# Estimates from a network trained on simulations for possibly hypothetical materials (not calculations)

formula & symmetry & theory & result \\
\hline
Cs2NaCuF6 & Fm-3m & ML-r²SCAN & E$_{form}$ -2.56 eV atom⁻¹ \\
O8 Se1 Te3 & P$\bar{1}$ & ML-r²SCAN & electronic dielectric constant 4.56 \\